compound; method; remark; result
junction between β-AlGaO₃ and β-Ga₂O₃, pseudomorphic on β-Al₁.₂₅Ga₀.₇₅O₃(001); an ML model of a dielectric-dependent hybrid + spin-orbit coupling; this method failed a lab check; valence band discontinuity ΔEv (positive if higher in β-AlGaO₃) -0.1 eV
YInO3/Ba0.5Pb0.5HfO3 on SrGeO3(001); an ML model of a dielectric-dependent hybrid + spin-orbit coupling; this method failed a lab check; valence band discontinuity ΔEv (positive if higher in YInO₃) -0.3 eV
junction between Ba₀.₅Pb₀.₅Hf₀.₇₅Ge₀.₂₅O₃ and Ba₀.₅Sr₀.₅HfO₃, pseudomorphic on La₀.₅Bi₀.₅In₀.₅Y₀.₅O₃(001); an ML model of a dielectric-dependent hybrid + spin-orbit coupling; this method failed a lab check; valence band discontinuity ΔEv (positive if higher in Ba₀.₅Pb₀.₅Hf₀.₇₅Ge₀.₂₅O₃) 0.7 eV
junction between LaGa₀.₅Y₀.₅O₃ and LaAl₀.₂₅Sc₀.₇₅O₃, pseudomorphic on KTaO₃(001); an ML model of a dielectric-dependent hybrid + spin-orbit coupling; this method failed a lab check; valence band discontinuity ΔEv (positive if higher in LaGa₀.₅Y₀.₅O₃) -0.1 eV
junction between strontium stannate and lead metagermanate, pseudomorphic on Ba₀.₅Sr₀.₅HfO₃(001); an ML model of a dielectric-dependent hybrid + spin-orbit coupling; this method failed a lab check; valence band discontinuity ΔEv (positive if higher in SrSnO₃) -1.3 eV
junction between lead metastannate and potassium tantalate, pseudomorphic on K₀.₅Na₀.₅Nb₀.₅Sb₀.₅O₃(001); an ML model of a dielectric-dependent hybrid + spin-orbit coupling; this method failed a lab check; valence band discontinuity ΔEv (positive if higher in PbSnO₃) 0.7 eV
AgTa0.25Nb0.75O3/Ca0.5Pb0.5Zr0.5Sn0.5O3 on LaInO3(001); an ML model of a dielectric-dependent hybrid + spin-orbit coupling; this method failed a lab check; valence band discontinuity ΔEv (positive if higher in AgTa₀.₂₅Nb₀.₇₅O₃) -0.1 eV
KNbO3/La0.5Bi0.5Sc0.5Lu0.5O3 on Ba0.5Pb0.5Zr0.5Ti0.5O3(001); an ML model of a dielectric-dependent hybrid + spin-orbit coupling; this method failed a lab check; valence band discontinuity ΔEv (positive if higher in KNbO₃) -0.6 eV